A fitted model's guesses for real and hypothetical materials:

Mn5VSb2 (space group I4/mcm) was studied in ML-r²SCAN, where its largest spin moment within a sphere equals 3.8 μB.
Within ML-r²SCAN+rVV10, Na4NiAg3Bi3 (space group P21/c) is found to have a largest spin moment within a sphere of 0.7 μB.
CaMnP2O7 (space group P-1) was studied in ML-r²SCAN+U, where its largest spin moment within a sphere equals 4.3 μB.
CoHg2Pt9 (space group P4/mmm) was studied in ML-r²SCAN, where its largest spin moment within a sphere equals 2.4 μB.
Mg2CoRuAs2 (space group Ibam) was studied in ML-r²SCAN, where its largest spin moment within a sphere equals 0.9 μB.
Within ML-r²SCAN, CaMn2Co2As3P3 (space group Pnma) is found to have a largest spin moment within a sphere of 2.4 μB.
Within ML-r²SCAN, Pu2InGaAgAu3 (space group P1) is found to have a largest spin moment within a sphere of 5.1 μB.
Within ML-r²SCAN+U, MnFe3(PS4)4 (space group Pc) is found to have a largest spin moment within a sphere of 3.6 μB.
Within ML-r²SCAN, CaV4S8 (space group P63/mmc) is found to have a largest spin moment within a sphere of 1.1 μB.
Within ML-r²SCAN, Eu3ZrSi5Ir (space group P63/mmc) is found to have a largest spin moment within a sphere of 6.8 μB.
VMo2Si (space group P42/mmc) was studied in ML-r²SCAN, where its largest spin moment within a sphere equals 0.4 μB.
Within ML-r²SCAN+rVV10, HoGa2CuS5 (space group C2/m) (remark: 4f moments left out) is found to have a largest spin moment within a sphere of 0.5 μB.